{"compound": "Ga2Zr5Se2", "space_group": "Cmce", "method": "ML-DFT-r2SCAN", "enthalpy of formation [eV/atom]": -1.02}
{"compound": "FeTaWB glass (atomic ratio Fe:Ta:W:B = 46:10:10:34)", "method": "ML-DFT-r2SCAN", "remark": "a learned potential made the glass", "mass per unit volume [g/cm^3]": 10.32}